Approximate values from a learned model (not simulated directly)

When ZnBeAlPN4 (Pc) is calculated with ML-r²SCAN, the G is 141 GPa.
When Ti4Mn3Co8 (C2/m) is calculated with ML-r²SCAN, the G is 92 GPa.
When Mg2TaN3 (Fmmm) is calculated with ML-r²SCAN, the G is 135 GPa.
When Sr2Al3CrO8 (P-1) is calculated with ML-r2SCAN+rVV10, the G is 55 GPa.
We ran ML-r2SCAN+rVV10 on ordered SnTe0.5S0.5 (Pmc21) and found that its G is 17.4 GPa.
We ran ML-r²SCAN on La6ZnGe (I4/mmm) and found that its G is 20.5 GPa.
When MgGaGeN3 (P3m1) is calculated with ML-r²SCAN, the G is 96 GPa.
We ran ML-r²SCAN on Tl2InSbSe4 (R-3m) and found that its G is 19.5 GPa.
When PdMo6Te6 (C2/m) is calculated with ML-r2SCAN+rVV10, the G is 16.7 GPa.
When YPtSi2 (R3m) is calculated with ML-r²SCAN, the G is 54 GPa.
When Zr7SiBi2O19 (Amm2) is calculated with ML-r²SCAN, the G is 67 GPa.
When NiMgZn4 (F-43m) is calculated with ML-r²SCAN, the G is 61 GPa.